A fitted model's guesses for possibly hypothetical materials (not simulated directly).

Crystal & Symmetry & Theory & Bare conduction-electron plasma energy Ep [eV] \\
\hline
RhMgCaGe2 & No. 119 & ML-DFT-r2SCAN & 4.08 \\